Surrogate-model predictions

Within ML-predicted DFT-HSE06, a pair made of Ca substituting for Ga and the vanadium interstitial in gallium(III) nitride is found to have a binding energy (positive if they attract) (Fermi level at the conduction band's bottom) of 0.66 eV.

Within estimated HSE06, Bi on C's site next to a vacancy of C in 4H-SiC is found to have an energy lowering upon pairing, Bi_C(+1) + v_C(0) → Bi_C–v_C(+1) of 2.32 eV.

Within estimated HSE06, Mg at a site normally held by Hf next to one Cr atom in an interstitial position in Hf0.5Zr0.5O2 in hafnia's polar orthorhombic form, with Hf and Zr in alternate (001) planes is found to have a binding energy, neutral complex from neutral partners of 6.1 eV.

Within ML-predicted DFT-HSE06, a pair made of vanadium in an interstitial position and vanadium in an interstitial position in sapphire (Al2O3) is found to have an Eb for vanadium_{i}⁺ + vanadium_{i}⁺ ⇌ (vanadium_{i}–vanadium_{i})²⁺ (positive = bound) of 1.11 eV.